tetragonal BaSe₂ (barium selenide) (P4₃2₁2) by ML-r²SCAN → vibrational free energy F_vib at T = 200 K -19 meV atom⁻¹
monoclinic Cs₃CoO₃ (cesium cobalt oxide) (P2₁/c) by ML-r2SCAN+rVV10 → vibrational free energy F_vib at T = 200 K 5 meV atom⁻¹